Predictions of a model fitted to DFT for possibly hypothetical materials:

[ML-DFT-r2SCAN] (0 1 0)-oriented KNa5AlAs3 surface (space group No. 2): E_vac − E_VBM = 2.4 eV